Output of a DFT surrogate for materials that may not exist (not first-principles results)

Crystal & Space group & Method & Maximum spin moment within an atomic sphere [Bohr magnetons] \\
\hline
Cr$_2$Y$_4$Si$_3$C$_3$ & No. 15 & ML-r2SCAN meta-GGA & 1.4 \\
Tl3ZnCr2S4 & Cmc21 & ML-r2SCAN+rVV10 & 3.0 \\
YTh2Fe7Au21 & I4mm & ML-r2SCAN meta-GGA & 3.1 \\
PdFeSc$_4$ & No. 15 & ML-r2SCAN meta-GGA & 2.0 \\
Fe$_2$ScYB$_8$ & No. 140 & ML-r2SCAN meta-GGA & 1.5 \\
Cu$_2$CoVSe$_6$ & No. 221 & ML-r2SCAN+rVV10 & 1.1 \\
Ni$_3$Al$_2$O$_6$ & No. 2 & ML-r2SCAN+U & 1.7 \\
Mn$_2$MgCs$_3$Cl$_9$ & No. 160 & ML-r2SCAN+U+rVV10 & 4.4 \\
Cr$_4$Hf$_2$Si$_5$ & No. 72 & ML-r2SCAN meta-GGA & 1.7 \\
CoLaP$_2$ & No. 11 & ML-r2SCAN meta-GGA & 0.7 \\
RhFeY$_2$C$_4$ & No. 38 & ML-r2SCAN meta-GGA & 1.9 \\
RuKLaYO$_6$ & No. 82 & ML-r2SCAN meta-GGA & 1.5 \\